Output of a DFT surrogate for materials that may not exist.

When Sb2S3(100) on ZrRu(110) is calculated with ML-r2SCAN+rVV10 (remark: this method failed a lab check), the work of separation is 2.61 J m⁻².

We ran ML-r²SCAN on SrCaTa2V2N8 (P-31m, #162) and found that its high-frequency dielectric constant ε∞ (r2SCAN) is 6.84.